Estimates, from a fitted model

compound | ML-estimated polycrystalline shear modulus [gigapascals]
C2CaCuO6 = 37.1
Amm2 C2HfMn = 130
Cmmm B2IrMn2 = 116
Ca2GeN4W = 65
Ir0.2Rh0.8 = 167
F2Te = 14.3
Ho0.98Pr0.02 = 26.2
B2Co9O18S3 = 38.0
I-4 Sr3Se = 11.1
Cd6P5Tm = 32.3
Mo0.92Cr0.08C0.994 = 224
Be2Ca3O5 = 65
La0.9Sr2.1Ni1.89Sn7 = 28.6
As2BaZn = 31.3
Mn2Al = 100
Sm0.8Lu0.2 = 20.8
Ca0.75Sr0.25BaC2O6 = 28.4
Kr0.92Y0.08 = 2.49
Ho0.75Gd0.25CoSi3 = 78
I2O7 = 23.7
Al2BaGd2O9Si = 61
Pr0.5Ho0.5F3 = 42.3